Compound & Space group & Functional & Wavelength of the reflectance dip [nm] \\
\hline
CaAlGe & P6̄m2, No. 187 & ML-r2SCAN meta-GGA & 596 \\
Ca₂HfMg₁₅TiIn₃ & R3m, No. 160 & ML-r2SCAN meta-GGA & 565 \\
La₂Hf₂In₃Ge & Cm, No. 8 & ML-r2SCAN meta-GGA & 541 \\
InHfFe & Pnma & ML-r2SCAN meta-GGA & 487 \\